# Approximate values from a learned model for possibly hypothetical materials (not simulated directly)

[ML-r²SCAN] Zr₂CaBaO₆ (215) surface in #123: E_surf = 1.20 J/m^2